AlN3 in C2, #5, temperature: 300; ML-r²SCAN; Tr(κL)/3 of the isotopically pure material at 300 K (BTE, r2SCAN functional) 11.8 W/m-K
ordered Sr0.5Ca1.5Sn0.5Si0.5 in R-3m, #166, (0001) face; ML-RPBE; RPBE adsorption energy of H 0.21 eV